# A fitted model's guesses for possibly hypothetical materials (not calculations)

KTaO3/La0.5Y0.5ScO3 on SrTiO3(001)
functional: an ML model of a dielectric-dependent hybrid + spin-orbit coupling
remark: this method failed a lab check
E_v(KTaO3) - E_v(La0.5Y0.5ScO3): -0.24 eV

monolayer TiS3 on TaN(100)
functional: ML-r2SCAN+rVV10
unrelaxed interfacial cleavage energy: 3.84 J/m²

AlGa4N5 (space group I-4, no. 82), (120)-oriented surface
functional: ML-r²SCAN
ionisation energy: 5.85 eV

Mg6InP2N3 (space group Ia-3, no. 206)
functional: ML-DD-RSH-CAM
estimated band-gap energy: 1.95 eV

double-layer ZrCl2
functional: ML-r2SCAN+rVV10
remark: this method failed a lab check
ideal work of separation: 0.251 J/m²

amorphous Sn63La20Mg17 oxide
functional: ML-r2SCAN+rVV10
remark: a learned potential made the glass
ρ: 6.10 g/cm^3

CaMo on amorphous HfSiO4 with 2 O/nm² between them
functional: ML-r²SCAN
remark: a learned potential made the glass
work of separation with slabs frozen at the interface geometry: 2.43 J/m²

F-43m ZnS(100) on Fm-3m SrO(100)
functional: ML-r2SCAN+rVV10 with HSE06 band edges
E_v(ZnS) - E_v(SrO): 0.89 eV

ScRh3Sn2 (space group P6mm)
functional: ML-r²SCAN
bulk elastic modulus: 151 GPa

Pd2B/InGaAs2(001)
functional: ML-r²SCAN
interfacial energy: 0.57 J/m²

amorphous Si53P32B15 oxide
functional: ML-r2SCAN with HSE06's shift
remark: a learned potential made the glass; this method failed a lab check
estimated optical band gap E_g from the Tauc plot: 7.75 eV

Ba3HfIr2O9 (space group P63/mmc)
functional: ML-HSE
estimated band-gap energy: 1.13 eV

LiMoS2 (space group P-1, no. 2)
functional: ML-r²SCAN
optical dielectric constant: 12.1

Na3LiZn2H8 (space group P-3m1)
functional: ML-r²SCAN
estimated band-gap energy: 4.44 eV

non-crystalline Ge0.1Si0.05As0.08Se0.16S0.61
functional: ML-r2SCAN+D3
remark: a learned potential made the glass
formation energy per atom (ΔE_f): -0.15 eV atom⁻¹

FeIrZn2 (space group P4/mmm), (110) surface
functional: ML-r²SCAN
surface energy γ: 1.75 J/m²

InAs/In0.5Al0.5As0.75P0.25 on AlAs0.125Sb0.875(110)
functional: ML-HSE06 + spin-orbit coupling
remark: this method failed a lab check
E_v(InAs) - E_v(In0.5Al0.5As0.75P0.25): 0.16 eV

non-crystalline Al0.5Ta0.29Si0.21O1.895
functional: ML-r²SCAN
remark: a learned potential made the glass
estimated E_g (with band tails): 3.83 eV

Ca2Ni3LaP4 (space group P-4m2)
functional: ML-r²SCAN
plasma frequency: 2.89 eV

KCa3SbO6 (space group R-3c)
functional: ML-r²SCAN
shear elastic modulus: 55 GPa

CoPdO2 (space group R-3m, no. 166), oxygen vacancy migration, path: the easiest
functional: ML-r2SCAN+U on a learned potential's paths
barrier height for migration: 4.29 eV

AgNbO3/KNbxSb1−xO3 (x = 0.5), (001) orientation, at the in-plane lattice constant of SrTiO3
functional: an ML model of a dielectric-dependent hybrid + spin-orbit coupling
remark: this method failed a lab check
E_c(KNb0.5Sb0.5O3) - E_c(AgNbO3): 1.39 eV

BiZn2I2 (space group P1, no. 1)
functional: ML-r2SCAN+rVV10
estimated band-gap energy: 1.26 eV

As(0001) contact to TiS3 monolayer
functional: ML-r2SCAN+rVV10 with HSE06 band edges
remark: this method failed a lab check
electron barrier height: 0.28 eV

In0.3125Al0.5Ga0.1875As/GaP, (110) orientation, at the in-plane lattice constant of InP
functional: ML-HSE06 + spin-orbit coupling
remark: this method failed a lab check
E_v(In0.3125Al0.5Ga0.1875As) - E_v(GaP): -0.10 eV

amorphous Si57Al22B21 oxynitride with 42% N
functional: ML-r2SCAN with HSE06's shift
remark: a learned potential made the glass; this method failed a lab check
estimated optical band gap E_g from the Tauc plot: 5.29 eV

BaHo2PdO5 (space group Pnma, no. 62)
functional: ML-r²SCAN
effective mass of holes: 5.5 mₑ

AlxGa1−xAs (x = 0.125)/AlxGa1−xAs (x = 0.5), (110) orientation, at the in-plane lattice constant of GaAs
functional: ML-HSE06 + spin-orbit coupling
remark: this method failed a lab check
E_v(Al0.125Ga0.875As) - E_v(Al0.5Ga0.5As): 0.22 eV

AcVO4 (space group I41/amd)
functional: ML-r²SCAN
optical dielectric constant: 3.69

Cu(111) on Fe2P-structured Pd2Si(11−21)
functional: ML-r2SCAN+rVV10
remark: this method failed a lab check
work of separation W_sep: 3.06 J/m²

Sr-doped Cu at 850 K
functional: ML-r²SCAN
ΔG_seg (bulk → GB): -1.93 eV

chalcopyrite MgGeAs2(110) on a tetragonal HgCdTe2(100) [zincblende (110)] substrate
functional: ML-r2SCAN+rVV10
remark: this method failed a lab check
work of separation W_sep: 0.57 J/m²